Formula; Space group; Method; dip reflectance [%]
AsInLa4S2; P2/m, monoclinic; ML-r2SCAN+rVV10; 27
BaCo9Ga4; I4/mcm, tetragonal; ML-DFT-r2SCAN; 50
Co3In4La6Ni14Zr2; P31m, trigonal; ML-DFT-r2SCAN; 49
EuHg3; P63/mmc, hexagonal; ML-DFT-r2SCAN; 52
CuPd4Sc3; R-3m, rhombohedral; ML-DFT-r2SCAN; 33
B2Co3La; P6/mmm, hexagonal; ML-DFT-r2SCAN; 45
MnV4Si4Ni7; R-3; ML-DFT-r2SCAN; 50
Cu2SbZn6; C2/m, monoclinic; ML-DFT-r2SCAN; 67
CaNi6Zn6; Immm, orthorhombic; ML-DFT-r2SCAN; 48
MnNiSc6; Imm2, orthorhombic; ML-DFT-r2SCAN; 45
ZrIrPtAu; I-4m2; ML-DFT-r2SCAN; 49
YCoNiSn; F-43m; ML-DFT-r2SCAN; 35
AlSrZn17; R3m, rhombohedral; ML-DFT-r2SCAN; 75
O18ReSr6V5; P4/mmm, tetragonal; ML-DFT-r2SCAN; 9
Cu3La8P6Pd4Sr3; P-3m1, trigonal; ML-DFT-r2SCAN; 34
AgNSc3; P-3m1, trigonal; ML-DFT-r2SCAN; 34
Co4Cu3In2Ni6Pd; P31m, trigonal; ML-DFT-r2SCAN; 53
As8AuPd3; R-3, rhombohedral; ML-DFT-r2SCAN; 55
AsFe4N2PSr2; P-3m1, trigonal; ML-DFT-r2SCAN; 39
Sr2Ir5Ge4; Fmmm; ML-DFT-r2SCAN; 40
Pd3RhSr2Y2; P4/mmm, tetragonal; ML-DFT-r2SCAN; 38
Au5NiSc4; P4/mmm, tetragonal; ML-DFT-r2SCAN; 37
Cu5Ti4Zn; P4/mmm, tetragonal; ML-DFT-r2SCAN; 44
NbRu5Y6; Cmmm, orthorhombic; ML-DFT-r2SCAN; 40